{"compound": "CrVMo4", "space_group": "P4/mmm", "method": "ML-r²SCAN", "speed of sound (transverse waves) [km s⁻¹]": 3.46}
{"compound": "YNiHg2", "space_group": "Cmcm", "method": "ML-r²SCAN", "speed of sound (transverse waves) [km s⁻¹]": 1.52}
{"compound": "Co4Ni5", "space_group": "Immm", "method": "ML-r²SCAN", "speed of sound (transverse waves) [km s⁻¹]": 3.28}
{"compound": "HfTa3In16Ag4", "space_group": "F-43m", "method": "ML-r²SCAN", "speed of sound (transverse waves) [km s⁻¹]": 1.93}
{"compound": "Hf2Al9Zn22", "space_group": "P4/mmm", "method": "ML-r²SCAN", "speed of sound (transverse waves) [km s⁻¹]": 2.50}
{"compound": "Y2FeGa6", "space_group": "Fm-3m", "method": "ML-r²SCAN", "speed of sound (transverse waves) [km s⁻¹]": 2.26}
{"compound": "Sr2LaScIn2N4", "space_group": "P-3m1", "method": "ML-r²SCAN", "speed of sound (transverse waves) [km s⁻¹]": 2.67}
{"compound": "Ca2MnIrO6", "space_group": "P21/c", "method": "ML-r2SCAN+U", "speed of sound (transverse waves) [km s⁻¹]": 3.36}
{"compound": "Ta5Sn", "space_group": "Cmmm", "method": "ML-r²SCAN", "speed of sound (transverse waves) [km s⁻¹]": 2.13}
{"compound": "Na3ScSbN3", "space_group": "P-1", "method": "ML-r²SCAN", "speed of sound (transverse waves) [km s⁻¹]": 2.96}
{"compound": "RhMo2", "space_group": "P63/mmc", "method": "ML-r²SCAN", "speed of sound (transverse waves) [km s⁻¹]": 3.37}
{"compound": "Cr15GaAu2", "space_group": "P-6m2", "method": "ML-r²SCAN", "speed of sound (transverse waves) [km s⁻¹]": 3.17}
{"compound": "Y4SbTe7", "space_group": "I4/mmm", "method": "ML-r2SCAN+rVV10", "speed of sound (transverse waves) [km s⁻¹]": 2.22}
{"compound": "V8Zn4Co2Ir", "space_group": "Im-3m", "method": "ML-r²SCAN", "speed of sound (transverse waves) [km s⁻¹]": 3.01}
{"compound": "barium zirconium borate", "space_group": "R-3", "method": "ML-r²SCAN", "speed of sound (transverse waves) [km s⁻¹]": 3.03}
{"compound": "LaNi2B2", "space_group": "C2/c", "method": "ML-r²SCAN", "speed of sound (transverse waves) [km s⁻¹]": 2.81}
{"compound": "SrY2O2", "space_group": "I4/mmm", "method": "ML-r2SCAN+rVV10", "speed of sound (transverse waves) [km s⁻¹]": 2.32}
{"compound": "Rh8Ge", "space_group": "I4/mmm", "method": "ML-r²SCAN", "speed of sound (transverse waves) [km s⁻¹]": 3.07}
{"compound": "Mn4As3S5", "space_group": "R3", "method": "ML-r²SCAN", "speed of sound (transverse waves) [km s⁻¹]": 2.77}
{"compound": "PuMnAl2", "space_group": "Cmcm", "method": "ML-r²SCAN", "speed of sound (transverse waves) [km s⁻¹]": 2.62}
{"compound": "K2LiAsO4", "space_group": "C2/m", "method": "ML-r²SCAN", "speed of sound (transverse waves) [km s⁻¹]": 2.63}
{"compound": "Th4MnBe3Se12", "space_group": "Cmcm", "method": "ML-r2SCAN+rVV10", "speed of sound (transverse waves) [km s⁻¹]": 2.13}
{"compound": "Sc2TaSiGe2Pt2O", "space_group": "P4mm", "method": "ML-r²SCAN", "speed of sound (transverse waves) [km s⁻¹]": 2.45}
{"compound": "GdCu4Pd", "space_group": "F-43m", "method": "ML-r²SCAN", "speed of sound (transverse waves) [km s⁻¹]": 2.17}